Estimates, from a fitted model

# ML-estimated transverse sound speed [mm/μs]; ML-estimated Debye temperature Θ_D [K]; ML-estimated formation enthalpy [eV/at.]; ML-estimated bulk modulus [GPa]
PbI4 | 1.04, 96.7, -0.32, 10.8
RbSnSb2F11 | 1.63, 199, -2.56, 18.4
Cs8Al2O7 | 1.54, 170, -2.06, 32.2
KP2 | 2.14, 244, -0.47, 17.8
Zr0.98Ta0.02P | 3.71, 431, -1.54, 143
Hf0.49Ti0.51 | 2.24, 262, -0.03, 103
Rb3BrO | 1.73, 170, -1.52, 19.1
Y0.95Na0.05S | 3.20, 328, -2.26, 93